compound & space group & case & functional & remark & result \\
\hline
amorphous lanthanum-antimony (74 at.% La and 26 at.% Sb) & - & - & ML-r2SCAN with HSE06's shift & a learned potential made the glass; this method failed a lab check & estimated optical band gap (Tauc) 2.29 eV \\
rhombohedral Co$_{2}$Ni$_{3}$ & R-3m & (10-14)-oriented surface & ML-r2SCAN meta-GGA & - & surface energy 2.34 J/m2 \\
triclinic lithium dimolybdate (Li$_{2}$Mo$_{2}$O$_{7}$) & P-1 & - & ML-r2SCAN+rVV10 & - & hole effective mass 9.0 m_e \\
P41212 TeO2(110) on C2/m Ga2O3(100) & - & - & ML-r2SCAN+rVV10 & this method failed a lab check & ideal work of separation 0.54 J/m2 \\
1L SnSe$_{2}$ on a RhTe$_{2}$ electrode & - & - & ML-r2SCAN+rVV10 with HSE06 band edges & this method failed a lab check & φ$_{Bn}$ 0.17 eV \\
Ba8Sr8ThTi15O48 & Imm2 & (110) surface & ML-r2SCAN meta-GGA & - & surface energy 1.19 J/m2 \\
amorphous SiO$_{2}$/HfO$_{2}$ with a mixed-oxide dipole layer (75% Ca, 25% Cs) & - & - & ML-r2SCAN meta-GGA & a learned potential made the glass; this method failed a lab check; the HfO2 is largely crystalline & Vth change -1.199 V \\
GaSb/Al$_{0.6875}$Ga$_{0.3125}$As$_{0.25}$Sb$_{0.75}$ interface (substrate: GaSb(001)) & - & - & ML-HSE06+SOC & this method failed a lab check & CBM of the second layer relative to the first layer 0.33 eV \\
BaSc2IrPt & P4/nmm & - & ML-r2SCAN meta-GGA & - & formation energy from the elements -0.90 eV per atom \\
ScCrN2 & P63/mmc & - & ML-r2SCAN+rVV10 & - & compression modulus 238 GPa \\
amorphous Bi10Ge9Te72Se9 & - & - & ML-r2SCAN+rVV10 & a learned potential made the glass & modulus of elasticity 19.8 GPa \\
Cu2SeS & P4/nmm & (110) surface & ML-r2SCAN meta-GGA & - & surface energy 0.28 J/m2 \\
monoclinic Cs$_{2}$RbCaCuAuCl$_{5}$ & P2$_{1}$/m & - & ML-r2SCAN+rVV10 & - & estimated VBM–CBM gap 1.51 eV \\
fcc silver & - & dilute Hf dopant & ML-r2SCAN meta-GGA & - & enthalpy of solution from the pure element 0.55 eV \\
orthorhombic V$_{5}$FeB$_{3}$Ir & Cmcm & - & ML-r2SCAN+rVV10 & - & compression modulus 255 GPa \\
cubic NaLaOsH$_{6}$ & F-43m & substitutional gallium on the lanthanum site (Ga$_{La}$), in the growth that favours it most & ML-r2SCAN with HSE06 band edges & further charges may be stable & midgap formation energy 2.48 eV \\